At the ML-r2SCAN, quasi-harmonic to first order level, AlAsO₄ [I4₁md] shows a mean linear thermal expansion at 300 K by r2SCAN of 6 10⁻⁶/K.